Compound, Space group, Case, Functional, Ionization potential [eV]
(111) SnS₂ surface, "P2₁/c, #14", from the bulk band edges, ML-HSE06, 7.08